Within ML-r²SCAN+rVV10, triclinic Li₂Te₂BrCl [P1̄, triclinic] is found to have an electron effective mass m* of 0.34 m₀.
rhombohedral CrCoO₄H₂ [R3̄m, rhombohedral] was studied in ML-r²SCAN+U, where its electron effective mass m* equals 3.4 m₀.
Within ML-r²SCAN+rVV10, rhombohedral Ba₆N₂Te₃ [R3̄c, rhombohedral] is found to have an electron effective mass m* of 0.89 m₀.
monoclinic Cu₃Y₂ScS₆ (copper yttrium scandium sulfide) [C2/m, monoclinic] was studied in ML-r²SCAN, where its electron effective mass m* equals 0.85 m₀.